Machine-learning estimates, not calculations

N migration by the vacancy mechanism in SiC (space group P63mc) (4H, on Si's site, paired with a vacancy of Si, charge -1) was studied in ML-estimated DFT-r2SCAN, where its migration barrier equals 6.18 eV.